(212) AlFePtZr₆ surface [P4/mmm, no. 123]
functional: ML-RPBE
E_ads(H) from RPBE: -0.97 eV

(110) Ba₁₆Ca₇O₄₈RuW₈ surface [P2, no. 3]
functional: an ML model of the study of adsorption in HSE06+D4 (starting from r2SCAN's structures)
CO adsorption energy (HSE06+D4): -1.87 eV

(101) BCaFeN surface [P4/nmm, no. 129]
functional: an ML model of the study of adsorption in HSE06 (starting from r2SCAN's structures)
CO adsorption energy (HSE06): -1.73 eV

FeCuPdRh [P-42m], (101) surface
functional: ML-RPBE
COOH adsorption energy (RPBE): -0.70 eV

(110) iron monogermanide surface [P4/mmm, no. 123]
functional: ML-BEEF-vdW, on RPBE's structures
E_ads(N) from BEEF-vdW: 0.32 eV

Hf9BiC2N4 [Pmmm], (103) surface
functional: ML-r²SCAN
oxygen adsorption energy calculated with the r²SCAN functional: -3.14 eV

Y2InO4Br [Cmcm], (130) surface
functional: an ML model of the study of adsorption in HSE06+D4 (starting from r2SCAN's structures)
CO adsorption energy (HSE06+D4): -0.66 eV

(001) CuO₃Ra surface [P4̄2₁m, no. 113]
functional: an ML model of the study of adsorption in HSE06 (starting from r2SCAN+rVV10's structures)
S adsorption energy (HSE06): 0.28 eV

(001) P₃Ru₂Ti surface [C2/m, no. 12]
functional: ML-RPBE
OH adsorption energy (RPBE): -0.11 eV

(0001) As₂Cd₄O₉ surface [P3̄c1, no. 165]
functional: ML-BEEF-vdW, on RPBE's structures
E_ads(O) from BEEF-vdW: 3.53 eV

NiReAl2 [Fm-3m], (100) surface
functional: ML-r²SCAN
CO adsorption energy (r2SCAN): -2.35 eV

(150) La₃P₄Pd₄ surface [Immm, no. 71]
functional: ML-r²SCAN
hydrogen adsorption energy calculated with the r²SCAN functional: -0.39 eV